Predictions of a model fitted to DFT for real and hypothetical materials

1. Ti2Be3 (P-3m1): ML-r²SCAN formation enthalpy -0.14 eV/atom
2. LaPu2Np2Cd2As2O8 (P-1): ML-r²SCAN formation enthalpy -2.73 eV/atom
3. Ge2S10TeV4Zn (C2): ML-r2SCAN+rVV10 formation enthalpy -0.83 eV/atom
4. B2Be2CaFNaO6 (Cc): ML-r²SCAN formation enthalpy -2.96 eV/atom
5. HgPt35S36 (Pmmm): ML-r2SCANh formation enthalpy -0.59 eV/atom
6. Li2MnSe4Ti (P2/m): ML-r²SCAN formation enthalpy -1.25 eV/atom
7. Hf3GeP3 (Cmme): ML-r²SCAN formation enthalpy -1.09 eV/atom
8. N2SSr2 (I41/amd): ML-HSE formation enthalpy -1.20 eV/atom